Estimates for ideal, clean interfaces

## cubic scandium monosulfide (100) deposited on cubic MgSe2(110)
ML-r2SCAN+rVV10 results
remark: this method failed a lab check: work of separation
work of separation (WoS): 1.6 J/m2

## cubic ZrIr3(111) deposited on hexagonal Al5C3N(0001)
ML-r2SCAN+rVV10 results
remark: this method failed a lab check: work of separation
work of separation (WoS): 2.4 J/m2

## Fm-3m InTe(110) on Pm-3m HoMg(110)
ML-r2SCAN+rVV10 results
work of separation (WoS): 1.9 J/m2

## cubic niobium carbide (100) deposited on hexagonal aluminum nitride (10-10)
ML-r2SCAN+rVV10 results
remark: this method failed a lab check: work of separation
work of separation (WoS): 1.7 J/m2

## Pnma LaYO3(100) on F-43m GaSb(110)
ML-r2SCAN+rVV10 results
work of separation (WoS): 1.3 J/m2

## rhombohedral trinickel diselenide (10-11) deposited on cubic cesium bromide (110)
ML-r2SCAN+rVV10 results
remark: this method failed a lab check: work of separation
work of separation (WoS): 0.3 J/m2

## Ce(111) on Ni2Si(101) (Co2Si structure)
ML-r2SCAN+rVV10 results
remark: this method has passed no lab check, and failed one on pairs that react
interfacial cleavage energy: 3.4 J/m2

## P4/mmm NbIr(100) on Cmcm SnSe(010)
ML-r2SCAN+rVV10 results
remark: this method failed a lab check: work of separation
work of separation (WoS): 2.4 J/m2